Estimates for ideal, clean interfaces

Within surrogate r²SCAN+rVV10, a ZrSiS(001) (P4/nmm)/TaSi2(0001) (P6422) junction is found to have a work of interfacial separation of 1.16 J/m².
Within surrogate r²SCAN+rVV10, a Cd(0001) (P63/mmc)/MgS(100) (Fm-3m) junction (remark: this method failed a lab check: work of separation) is found to have a work of interfacial separation of 0.44 J/m².
a CaO2(001) (I4/mmm)/LiNbO3(11-20) (R3c) junction was studied in surrogate r²SCAN+rVV10, where its work of interfacial separation equals 0.43 J/m².
a LaRh(001) (Cmcm)/Ni2Si(001) (Pnma) junction was studied in surrogate r²SCAN+rVV10, where its work of interfacial separation equals 3.27 J/m².
Within surrogate r²SCAN+rVV10, an Ir(100) (Fm-3m)/MnIr(110) (P4/mmm) junction is found to have a work of interfacial separation of 5.66 J/m².
a TaTe2(20-1) (C2/m)/CuAl2(211) (I4/mcm) junction was studied in surrogate r²SCAN+rVV10, where its work of interfacial separation equals 0.84 J/m².
Within surrogate r²SCAN+rVV10, C2/m TiO(20-1) on Pmmn TaNi3(010) is found to have a work of interfacial separation of 3.4 J/m².
Within surrogate r²SCAN+rVV10, a V6Si5(011) (Ibam)/DyCl3(010) (Cmcm) junction (remark: this method failed a lab check: work of separation) is found to have a work of interfacial separation of 0.77 J/m².
Within surrogate r²SCAN+rVV10, a ThGe(100) (Fm-3m)/NbN(10-10) (P-6m2) junction is found to have a work of interfacial separation of 1.89 J/m².
a CuAl2(110) (I4/mcm)/Sr3Sn2O7(100) (Cmcm) junction was studied in surrogate r²SCAN+rVV10 (remark: this method failed a lab check: work of separation), where its work of interfacial separation equals 1.52 J/m².
a Gd3BiO3(100) (C2/m)/KTaO3(110) (Pm-3m) junction was studied in surrogate r²SCAN+rVV10, where its work of interfacial separation equals 1.79 J/m².
the Al(001)/LaOCl(001) interface was studied in surrogate r²SCAN+rVV10 (remark: this method failed a lab check: a work of adhesion's change between two substrates), where its work of separation (WoS) equals 0.29 J/m².
a Rh2P(111) (Fm-3m)/NbGe2(0001) (P6222) junction was studied in surrogate r²SCAN+rVV10, where its work of interfacial separation equals 3.06 J/m².
Within surrogate r²SCAN+rVV10, a MnGa(001) (P4/mmm)/LaS(100) (Fm-3m) junction is found to have a work of interfacial separation of 1.6 J/m².
Within surrogate r²SCAN+rVV10, Fm-3m Pd(110) on F-43m GaP(110) (remark: this method failed a lab check: work of separation) is found to have a work of interfacial separation of 2.69 J/m².
Within surrogate r²SCAN+rVV10, P-6m2 WC(10-10) on P63/mmc Re(0001) is found to have a work of interfacial separation of 5.65 J/m².